## LiSbSe2 (Cc, No. 9)
ML-DD-r²SCANH with spin-orbit coupling results
offset of the lowest direct gap above the band gap computed with DD-r²SCANH: 0.035 eV